* KNa2PO4 [Pna21], oxygen monovacancy (VO): ML-r²SCAN with HSE06 band edges (remark: further charges may be stable) trap level Et − Ev (0/+) 2.42 eV
* SrLu2S4 [Pnma], native sulfur interstitial (S_i): ML-HSE06 hybrid DFT (remark: further charges may be stable) trap level Et − Ev (0/+) 0.37 eV